MgMn3O7 (R-3, #148) / ML-r2SCAN+U shifted to the HSE06 gap / n_o(589 nm) 2.51
Ba3HgSi2O8 (P-3m1, #164) / ML-r2SCAN shifted to the HSE06 gap / n_o(589 nm) 1.87